| Formula | Symmetry | Case | Functional | Remark | Result |
|---|---|---|---|---|---|
| In₃NiBiS₈ | No. 194 | - | ML-DFT-r2SCAN | - | universal elastic anisotropy (A_U) 0.55 |
| Ba₃Mn₄Au₄ | No. 71 | - | ML-DFT-r2SCAN | - | fraction of daylight transmitted by a 10-nm-thick film 36.0 % |
| Na₃V₄S₄ | No. 55 | - | ML-DFT-r2SCAN | - | imaginary part of the interband dielectric function at 0.75 eV 2.83 |
| AgSiAsO | No. 160 | - | ML-DFT-r2SCAN | - | universal elastic anisotropy (A_U) 3.8 |
| CaB₂W₃S₃O₁₃ | No. 58 | - | ML-DD-r2SCANH with spin-orbit coupling | - | difference between the lowest direct and fundamental band gaps (E_dir − E_g) in DD-r2SCANH 0.028 eV |
| ordered SrAl₀.₇₅In₀.₂₅ | No. 25 | - | ML-DFT-r2SCAN | - | width of the hyperbolic region 0.002 eV |
| Fe₇Cu₄NiBi₈ | No. 88 | - | ML-DFT-r2SCAN | - | energy gain of the FM state over the most stable alternative spin configuration 7 meV per magnetic atom |
| LaIrSbO6 | P312 | - | ML-PBEsol+U | - | maximum longitudinal piezoelectric stress coefficient 0.24 C/m2 |
| RbCs₂OI | No. 123 | - | ML-r2SCAN+rVV10 | - | energy separation between the two lowest conduction bands 0.85 eV |
| LuTi₂O₄ | No. 12 | - | ML-r2SCAN+U | - | Debye characteristic temperature 502 K |
| Sm₂Mn₄Fe₁₀Bi₇As₄ | No. 47 | - | ML-DFT-r2SCAN | 4f moments left out | maximum local moment m_max 3.86 Bohr magnetons |
| NiPdCrAs₂S₅ | No. 2 | V_S⁰ defect | ML-DFT-r2SCAN | - | change in net magnetic moment per vacancy 0.005 Bohr magnetons |